Read every value below as a machine-learned estimate of what the stated method would give, not as a calculation or measurement. Some random noise has been added.

Question: For the C_Si substitutional defect at the BaSi (relaxed from COD 2311051)/Si(100) interface (remark: an idealized interface), what is the interfacial segregation energy (energy at the preferred interface site, taking the semiconductor interior as zero) in ML-r²SCAN? Answer: -0.61 eV.
Note on the VGe2 (CrSi2 type)/Si(111) interface with the Be-on-Si substitution (remark: an idealized interface): bulk-to-interface segregation energy with ML-r²SCAN is -2.0 eV.
Method: ML-r²SCAN; property: interfacial segregation energy (energy at the preferred interface site, taking the semiconductor interior as zero); structure: substitutional Mg sitting between the In film and the Ge(100) surface (remark: an idealized interface); value: about -0.90 eV.
Within the ML-r²SCAN approximation, the interface segregation energy (referenced to the dopant inside the semiconductor, negative if the best interface site attracts it) for one Ru atom in an interstitial position at the Y/Ge(111) interface (remark: an idealized interface) takes the value -1.75 eV.
For the segregation energy (best interface site versus semiconductor bulk, negative values favour pile-up) of Pt3Si on Ge(111) with the B_Ge substitutional defect at the interface (remark: an idealized interface), ML-r²SCAN yields -0.08 eV.
The ML-r²SCAN functional places the dopant segregation energy for the Ag (fcc)/Si(110) heterointerface hosting the C_Si substitutional defect (remark: an idealized interface) at -0.6 eV.
Q: What is the ML-r²SCAN minimum segregation energy (interface minus semiconductor interior, at the most favourable site) for an extra Pd atom between lattice sites located at the Si(110)/PtAl2 boundary (remark: an idealized interface)? A: -2.3 eV.
Property: segregation energy per dopant atom; system: W on Ge(110) with the Zr interstitial at the interface (remark: an idealized interface); ML-r²SCAN value: -3.4 eV.
What does ML-r²SCAN give for the interfacial dopant segregation energy of an interface between SiO2 and Ge(100) containing substitutional Ga on the Ge site (remark: an idealized interface; a learned potential made the glass)? -0.90 eV.
